Estimated by a model fitted to DFT

formula	space group	system	method	result
CaF2	Fm-3m	Cl migration by the vacancy mechanism, fluorite-type, on F's site, paired with a vacancy of F, charge +3	ML-r2SCAN	diffusion barrier 1.61 eV
ZnTe	F-43m	fluorine hopping via vacancies, zinc-blende, on Te's site, paired with a vacancy of Te, charge +3	ML-estimated r2SCAN	migration barrier 1.42 eV
zinc-blende ZnSe	-	interstitially diffusing Br in charge state -1	surrogate r2SCAN	energy barrier for diffusion (excluding formation) 0.87 eV
AlN	P63mc	mobile interstitial Ag with charge 0, wurtzite	ML-r2SCAN	migration barrier 0.57 eV
zinc-blende AlAs	-	vacancy-assisted O on As sites (with V_As) carrying total charge -2	estimated r2SCAN	kinetic barrier to long-range diffusion 2.66 eV
SiO2	-	+2 state of substitutional C on the O sublattice diffusing with a O vacancy, α-quartz	ML-predicted r2SCAN	rate-limiting migration barrier 3.72 eV
GaN	-	substitutional Lu on the Ga sublattice diffusing with a Ga vacancy in charge state -3, wurtzite	surrogate r2SCAN	kinetic barrier to long-range diffusion 2.47 eV
TaC	Fm-3m	Ge hopping via vacancies, rock-salt, on C's site, paired with a vacancy of C	surrogate r2SCAN	migration barrier 4.15 eV
NiSi2	-	Se_Ni–V_Ni pair, fluorite-type	estimated r2SCAN	rate-limiting migration barrier 3.21 eV
hafnon, HfSiO4	-	Te_O + V_O complex [0]	estimated r2SCAN	migration barrier 4.23 eV
TiC	Fm-3m	vanadium migration by the vacancy mechanism, rock-salt, on Ti's site, paired with a vacancy of Ti	ML-predicted r²SCAN	migration barrier 5.28 eV
tetragonal ZrO2	-	diffusing Ga interstitials carrying total charge +3	ML-estimated r2SCAN	hopping barrier for long-range diffusion 1.99 eV
C	Fd-3m	W migration by the interstitial mechanism, diamond-cubic, charge +2	estimated r2SCAN	activation energy for migration 3.37 eV
SrTiO3	I4/mcm	H(i)^-1, tetragonal	estimated r2SCAN	diffusion barrier 0.89 eV
SiC	P63mc	Cd hopping via vacancies, 4H, on Si's site, paired with a vacancy of Si, charge +2	ML-r2SCAN	activation energy for migration 4.43 eV
fcc Ag	-	mobile interstitial He	estimated r2SCAN	energy barrier for diffusion (excluding formation) 0.12 eV